Estimates, from a fitted model

# ML-estimated thermal conductivity κ [W/(m K)]; ML-estimated bulk modulus K [GPa]
In0.72B0.28N is 15, 166
Hg0.74Cd0.26Te is 1.1, 41.6
Mg2Ge0.7Si0.3 is 3.9, 54
Co1.48Al1.52O4 is 7.4, 193
Eu4Na2O7 is 3.4, 101
Ge0.8Sn0.2 is 7.9, 70
RbSeF5 [Pnma] is 0.70, 13.1
Bi3Ca4NaS12 is 0.9, 41.5